formula; space group; case; functional; remark; result
Co–Cu–Fe metallic glass (69 at.% Co, 20 at.% Cu and 11 at.% Fe); -; -; ML-r2SCAN; a learned potential made the glass; mass per unit volume 8.75 g/cm³
Ni₂Pt; #63; nickel–platinum anti-site defect pair, charge: 0; ML-r2SCAN; -; site-exchange energy for two neighboring atoms 0.18 eV
BaO-terminated cubic perovskite-structured BaSnO₃(001)/Pb(111) interface; -; -; ML-r2SCAN+rVV10; this method failed a lab check; W_sep 0.49 J m-2
PdCu2Sb2; P4/nmm; -; ML-r2SCAN+rVV10; -; bulk modulus B0 112 GPa
Cu(111) on LiGaO2(100) (β-NaFeO2 structure); -; -; ML-r2SCAN+rVV10; this method failed a lab check; W_sep 1.64 J m-2
Ba₃Sc₄O₉; #166; potassium on the barium site; ML-r2SCAN with HSE06 band edges; further charges may be stable; E(0/-1) - E_VBM 0.56 eV
P4/mmm MnPt(001) on a Pnma PtSi(101) substrate; -; -; ML-r2SCAN+rVV10; this method failed a lab check; W_sep 3.61 J m-2
Fe₂PbO₄; #88; -; ML-r2SCAN+U; -; effective mass of a hole (m*h) 2.41 m0